Predictions of a model fitted to DFT for real and hypothetical materials (not first-principles results):

[ML-r2SCAN+rVV10] Zr(0001) on Al-ended V2AlC(0001) (211 MAX structure) (remark: this method failed a lab check): ideal work of separation (W_sep) = 3.6 J/m2
[ML-r2SCAN meta-GGA] Y4MnIn (C2/m), (40-1) surface: E_vac − E_F = 3.2 eV
[ML-r2SCAN meta-GGA] HfPd3Zn2 (Cm, monoclinic): heat of formation = -0.6 eV atom⁻¹
[ML-r2SCAN+rVV10] ZrSiO4(110) on a rhombohedral Al2O3(0001) substrate (remark: this method failed a lab check): separation work = 0.9 J/m2
[ML-r2SCAN+rVV10 with HSE06 band edges] Cmcm ScGe(010) on Pnnm RuP2(010) (remark: this method failed a lab check): electron barrier height = 0.0 eV
[ML-r2SCAN with HSE06 band edges] Ta5Si3/AlN(10-10) metal-semiconductor junction (remark: this method failed a lab check): electron barrier height = 2.5 eV
[ML-r2SCAN with HSE06 band edges] O6ScY3 (Cmc2_1, orthorhombic), Zr atom occupying an Y lattice site (Zr_Y) (remark: further charges may be stable): (+/0) CTL above the VBM = 4.6 eV
[ML-r2SCAN meta-GGA] GaIrNb (P-6m2, hexagonal): heat of formation = -0.6 eV atom⁻¹
[ML-r2SCAN+D3] amorphous As10Ge7Sb5Se78 (remark: a learned potential made the glass): formation energy per atom = 0.0 eV atom⁻¹
[an ML model of the study of adsorption in HSE06+D4 (starting from r2SCAN's structures)] HgTa4Y4 (I4/mmm, tetragonal), (110) surface: H adsorption energy (HSE06+D4) = -1.3 eV
[ML-r2SCAN+rVV10] bilayer of InAgSe (remark: this method failed a lab check): interfacial work of separation = 0.39 J/m2
[ML-r2SCAN+rVV10] Cu2CdSiTe4(001) on a rhombohedral Al2O3(11-23) substrate (remark: this method failed a lab check): separation work = 0.8 J/m2
[ML-r2SCAN+rVV10] ZrGe(010) on an InAs(110) substrate (remark: this method failed a lab check): separation work = 1.3 J/m2
[ML-r2SCAN+rVV10 with HSE06 band edges] Cs2SnTe3 (Cmce, orthorhombic), Te-on-Cs antisite (Te_Cs), growth conditions giving the lowest defect formation energy (remark: further charges may be stable): formation energy (E_F = E_g/2) = 1.1 eV
[ML-r2SCAN meta-GGA] Ir4Mg13 (C2/m, monoclinic): modulus of rigidity = 38 GPa
[ML-HSE06 hybrid DFT] I6In3K2Na (C2/m, monoclinic): estimated bandgap energy = 3.0 eV
[ML-DD-RSH-CAM] O4ScV (I4_1/amd, tetragonal), H interstitial defect (H_i) (remark: further charges may be stable): (+/0) CTL above the VBM = 3.1 eV
[ML-r2SCAN+D3] amorphous Sb22Ge14S64 (remark: a learned potential made the glass): formation energy per atom = -0.2 eV atom⁻¹
[ML-r2SCAN meta-GGA] AuGa2IrSr (P4/nmm, tetragonal): heat of formation = -0.6 eV atom⁻¹
[ML-r2SCAN+rVV10] As5Ba8S (I-4, tetragonal): K_0 = 35 GPa
[ML-r2SCAN+rVV10 with HSE06 band edges] P-43m Cu3TaS4(100) on Fm-3m ScN(100): ΔE_v (Cu3TaS4 relative to ScN) = -1.3 eV
[ML-r2SCAN+rVV10 with HSE06 band edges] Fm-3m PbF2(110) on P-3m1 CaMg2Sb2(0001): ΔE_v (PbF2 relative to CaMg2Sb2) = -4.0 eV
[ML-HSE06 hybrid DFT] BaO2Zn (P3_121, trigonal), N atom occupying an O lattice site (N_O) (remark: further charges may be stable): (0/-) CTL above the VBM = 2.1 eV
[ML-r2SCAN meta-GGA] melt-quenched amorphous zirconium silicon oxide (Zr0.66Si0.34O2) (remark: a learned potential made the glass): static dielectric constant = 15
[ML-r2SCAN meta-GGA] Ca3Cu12La20Sr (P-6m2, hexagonal): estimated bandgap energy = 0.0 eV
[ML-r2SCAN+rVV10 with HSE06 band edges] SrCl2(111) on AlNbO4(001): ΔE_v (SrCl2 relative to AlNbO4) = 0.4 eV
[ML-r2SCAN+rVV10 with HSE06 band edges] AsCdInS (Pmn2_1, orthorhombic), Li atom occupying a Cd lattice site (Li_Cd) (remark: further charges may be stable): (0/-) CTL above the VBM = 0.0 eV
[ML-r2SCAN meta-GGA] Gd3YO6 (Pbam): κ_L (avg., isotopically pure, 300 K, r2SCAN-BTE) = 6 W/m·K
[ML-r2SCAN meta-GGA] Ca2FGa4Si2 (Cmcm, orthorhombic): estimated bandgap energy = 0.0 eV
[ML-r2SCAN with HSE06's shift] melt-quenched amorphous AlTaMgOx (Al:Ta:Mg = 53:29:18) (remark: a learned potential made the glass; this method failed a lab check): estimated Tauc bandgap E_g = 5.1 eV
[ML-r2SCAN+U+rVV10] Cr9Si2O15(CH3)2(GaO3) (P-3), (10-11) surface: surface formation energy = 1.1 J/m2
[ML-r2SCAN with HSE06's shift] amorphous Ti75Sr20B5 oxide (remark: a learned potential made the glass; this method failed a lab check): estimated Tauc bandgap E_g = 4.2 eV